Estimates for ideal, clean interfaces

When Nb₃Sn(110) (Pm3̄n)/SiS₂(110) (Ibam) is calculated with ML-estimated r2SCAN+rVV10 (remark: this method failed a lab check: work of separation), the work per unit area to separate the interface into two free surfaces is 1.72 J/m². When Fd-3m NdMg2(111) on I41/amd Sn(110) is calculated with ML-estimated r2SCAN+rVV10, the work per unit area to separate the interface into two free surfaces is 2.17 J/m². When TiRe(100) (Pm3̄m)/MgSiAs₂(001) (I4̄2d) is calculated with ML-estimated r2SCAN+rVV10 (remark: this method failed a lab check: work of separation), the work per unit area to separate the interface into two free surfaces is 3.69 J/m². When MgBr₂(0001) (P3̄m1)/ZnTiO₃(0001) (R3̄) is calculated with ML-estimated r2SCAN+rVV10, the work per unit area to separate the interface into two free surfaces is 0.33 J/m². When AlGaN₂(110) (Pmc2₁) [wurtzite (10-10)]/ZnO(101̄0) (P6₃mc) is calculated with ML-estimated r2SCAN+rVV10, the work per unit area to separate the interface into two free surfaces is 3.5 J/m². When KF(100) (Fm3̄m)/MgSiN₂(100) (Pna2₁) is calculated with ML-estimated r2SCAN+rVV10, the work per unit area to separate the interface into two free surfaces is 0.88 J/m². We ran ML-estimated r2SCAN+rVV10 on CrB₄(101) (Pnnm)/SrRuO₃(010) (Pnma) and found that its work per unit area to separate the interface into two free surfaces is 3.21 J/m². We ran ML-estimated r2SCAN+rVV10 on Pm(0001) (P6₃/mmc)/TiRu(111) (Pm3̄m) and found that its work per unit area to separate the interface into two free surfaces is 3.58 J/m². When SrRuO₃(010) (Pnma)/RbGeI₃(110) (Pm3̄m) is calculated with ML-estimated r2SCAN+rVV10 (remark: this method failed a lab check: work of separation), the work per unit area to separate the interface into two free surfaces is 0.52 J/m². When Cs₂ZrCl₆(100) (Fm3̄m)/GeAsSe(001) (Pnna) is calculated with ML-estimated r2SCAN+rVV10, the work per unit area to separate the interface into two free surfaces is 0.16 J/m². When CdS(111)A (F4̄3m)/PbBr₂(001) (Pnma) is calculated with ML-estimated r2SCAN+rVV10, the work per unit area to separate the interface into two free surfaces is 0.44 J/m². When Ru(101̄1) (P6₃/mmc)/CrB₄(001) (Pnnm) is calculated with ML-estimated r2SCAN+rVV10, the work per unit area to separate the interface into two free surfaces is 5.25 J/m². When TaGe₂(101̄1) (P6₂22)/LaBO₃(100) (Pnma) is calculated with ML-estimated r2SCAN+rVV10 (remark: this method failed a lab check: work of separation), the work per unit area to separate the interface into two free surfaces is 1.24 J/m². We ran ML-estimated r2SCAN+rVV10 on PrB₆(111) (Pm3̄m)/Ag(110) (Fm3̄m) and found that its work per unit area to separate the interface into two free surfaces is 1.4 J/m². We ran ML-estimated r2SCAN+rVV10 on Pcca BiGaO3(100) on P2/c ScTaO4(010) and found that its work per unit area to separate the interface into two free surfaces is 1.51 J/m². When Zr₃Te(101) (I4̄)/MoS₂(0001) (R3m) is calculated with ML-estimated r2SCAN+rVV10 (remark: this method failed a lab check: work of separation), the work per unit area to separate the interface into two free surfaces is 1.13 J/m².